Estimates, from a fitted model

# ML-estimated bulk modulus [GPa]; ML-estimated formation enthalpy [eV/atom]; ML-estimated hardness [GPa]; ML-estimated thermal conductivity [W/m·K]; ML-estimated volume per atom [Å³]
TiNbAlAu is 157 -0.44 6.3 13.9 16.54
Al4GeC4 is 167 -0.15 9.7 11.4 11.73
In2Ru3 is 174 -0.01 4.60 11.5 16.27
sodium plumbate is 76 -1.5 2.49 2.90 12.94
phosphorus trifluoride is 5.1 -2.4 1.02 1.72 17.53
HoVTeO6 is 89 -2.5 4.60 1.84 13.52
Ba0.5Ag0.5ScO2.833 is 135 -2.8 8.8 2.80 13.03
V5Ge2Zn is 161 -0.35 8.5 5.9 14.05